Estimates for ideal, clean interfaces

Compound  Functional  Remark  W_sep [J/m^2]
hexagonal Re (0001) on tetragonal Ca4As2O (001)  estimated r2SCAN+rVV10  this method failed a lab check: work of separation  1.5
hexagonal PtSn (10-10) on rutile-type CoF2 (100)  estimated r2SCAN+rVV10  this method failed a lab check: work of separation  0.59